# Values estimated by a neural network for materials that may not exist

[an ML model of a dielectric-dependent hybrid+SOC] β-AlIn0.25Ga0.75O3/β-Al1.5Ga0.5O3 heterojunction, pseudomorphic on β-Al1.5In0.5O3(010) (remark: this method failed a lab check): hole barrier from the first layer into the second = 0.06 eV
[an ML model of a dielectric-dependent hybrid+SOC] La0.5Bi0.5Al0.25Sc0.75O3/K0.5Ag0.5Nb0.5Sb0.5O3 heterojunction, pseudomorphic on KTaO3(001) (remark: this method failed a lab check): hole barrier from the first layer into the second = 0.81 eV
[an ML model of a dielectric-dependent hybrid+SOC] SrTiO3/BaSn0.25Ti0.75O3 heterojunction, pseudomorphic on SrZr0.75Ge0.25O3(001) (remark: this method failed a lab check): hole barrier from the first layer into the second = 0.34 eV
[an ML model of a dielectric-dependent hybrid+SOC] LaScO3/KTaO3 heterojunction, pseudomorphic on NdScO3(001) (remark: this method failed a lab check): hole barrier from the first layer into the second = 0.00 eV
[an ML model of a dielectric-dependent hybrid+SOC] Ba0.5Ca0.5ZrO3/La0.5Y0.5Al0.5Sc0.5O3 on SrTiO3(001) (remark: this method failed a lab check): hole barrier from the first layer into the second = -0.36 eV
[an ML model of a dielectric-dependent hybrid+SOC] PbZr0.25Hf0.75O3/LaGaO3 heterojunction, pseudomorphic on SrHfO3(001) (remark: this method failed a lab check): hole barrier from the first layer into the second = 0.76 eV
[an ML model of a dielectric-dependent hybrid+SOC] β-Al0.25Lu1.75O3/β-Al1.25In0.25Ga0.5O3 heterojunction, pseudomorphic on β-AlIn0.25Ga0.75O3(010) (remark: this method failed a lab check): hole barrier from the first layer into the second = 0.91 eV
[an ML model of a dielectric-dependent hybrid+SOC] Sr0.5Pb0.5HfO3/BaTiO3 heterojunction, pseudomorphic on BaSnO3(001) (remark: this method failed a lab check): hole barrier from the first layer into the second = 0.38 eV
[an ML model of a dielectric-dependent hybrid+SOC] PbSn0.5Ti0.5O3/KTaO3 heterojunction, pseudomorphic on BaZr0.75Sn0.25O3(001) (remark: this method failed a lab check): hole barrier from the first layer into the second = 0.51 eV
[an ML model of a dielectric-dependent hybrid+SOC] β-Al0.5In0.5GaO3/β-Al0.75In0.25GaO3 heterojunction, pseudomorphic on β-Ga2O3(−201) (remark: this method failed a lab check): hole barrier from the first layer into the second = 0.36 eV
[an ML model of a dielectric-dependent hybrid+SOC] LaAlO3/KTaO3 on La0.5Bi0.5AlO3(001) (remark: this method failed a lab check): hole barrier from the first layer into the second = 0.17 eV
[an ML model of a dielectric-dependent hybrid+SOC] β-Al0.5In0.25Ga1.25O3/β-Al0.5Ga1.5O3 heterojunction, pseudomorphic on β-Al0.25Ga1.75O3(001) (remark: this method failed a lab check): hole barrier from the first layer into the second = 0.05 eV